Learned estimates of DFT results for known or invented materials (not calculations).

ML-HSE06 with spin–orbit coupling run on junction between In0.5Al0.5As0.375P0.625 and InxAl1−xSb (x = 0.25) on a (001) InP substrate (remark: this method failed a lab check) finished: valence-band edge of In0.5Al0.5As0.375P0.625 above that of In0.25Al0.75Sb = -1.06 eV
ML-HSE06 with spin–orbit coupling run on junction between InxGa1−xAs (x = 0.875) and AlAs1−xSbx (x = 0.9375) on a (001) InP substrate (remark: this method failed a lab check) finished: valence-band edge of In0.875Ga0.125As above that of AlAs0.0625Sb0.9375 = -0.31 eV
ML-HSE06 with spin–orbit coupling run on junction between GaAs1−xPx (x = 0.0625) and AlP on a (001) InP substrate (remark: this method failed a lab check) finished: valence-band edge of GaAs0.9375P0.0625 above that of AlP = 0.79 eV
ML-HSE06 with spin–orbit coupling run on junction between InxAl1−xAs (x = 0.875) and InxAl1−xAs (x = 0.5) on a (001) InP substrate (remark: this method failed a lab check) finished: valence-band edge of In0.875Al0.125As above that of In0.5Al0.5As = 0.31 eV